Learned estimates of DFT results.

formula  theory  remark  result
SrTi0.5Hf0.5O3/KNb0.5Ta0.5O3 heterojunction on SrTiO3(001)  an ML model of a dielectric-dependent hybrid + SOC  this method failed a lab check  CBO (KTa0.5Nb0.5O3 − SrHf0.5Ti0.5O3) -1.38 eV
Bi0.5Y0.5ScO3/KTaO3 heterojunction on BaZrO3(001)  an ML model of a dielectric-dependent hybrid + SOC  this method failed a lab check  CBO (KTaO3 − Y0.5Bi0.5ScO3) -0.98 eV
Ag0.5Na0.5TaO3/K0.5Ag0.5Ta0.5Nb0.5O3 heterojunction on SrGeO3(001)  an ML model of a dielectric-dependent hybrid + SOC  this method failed a lab check  CBO (K0.5Ag0.5Ta0.5Nb0.5O3 − Na0.5Ag0.5TaO3) -0.66 eV
β-Al1.25Ga0.75O3/β-Ga2O3 on β-Ga2O3(−201)  an ML model of a dielectric-dependent hybrid + SOC  this method failed a lab check  CBO (β-Ga2O3 − β-Al1.25Ga0.75O3) -1.04 eV
SrSn0.5Hf0.5O3/SrGe0.75Hf0.25O3 heterojunction on NdScO3(001)  an ML model of a dielectric-dependent hybrid + SOC  this method failed a lab check  CBO (SrHf0.25Ge0.75O3 − SrHf0.5Sn0.5O3) -1.97 eV
Ag0.5K0.5NbO3/SrTiO3 heterojunction on NdGaO3(001)  an ML model of a dielectric-dependent hybrid + SOC  this method failed a lab check  CBO (SrTiO3 − K0.5Ag0.5NbO3) 0.65 eV
LaY0.5Al0.5O3/SrTi0.5Zr0.5O3 heterojunction on Ba0.5Pb0.5TiO3(001)  an ML model of a dielectric-dependent hybrid + SOC  this method failed a lab check  CBO (SrZr0.5Ti0.5O3 − LaAl0.5Y0.5O3) -2.34 eV
Pb0.5Sr0.5SnO3/SrTi0.75Hf0.25O3 heterojunction on SrHf0.25Ti0.75O3(001)  an ML model of a dielectric-dependent hybrid + SOC  this method failed a lab check  CBO (SrHf0.25Ti0.75O3 − Sr0.5Pb0.5SnO3) -0.20 eV